Estimates for ideal, clean interfaces

* perovskite LaLuO<sub>3</sub>(001) covered by cubic Y<sub>2</sub>O<sub>3</sub>(110): ML-estimated r2SCAN+rVV10 work of separation W<sub>sep</sub> 1.49 J m-2